Learned estimates of DFT results for possibly hypothetical materials (not simulated directly)

CsRb2I2F (space group I4/mmm, #139) by ML-r2SCAN+rVV10 => estimated band gap 4.5 eV
Ga6Cr4Se15 (space group Cm) by ML-DFT (r2SCAN) => estimated band gap 0.2 eV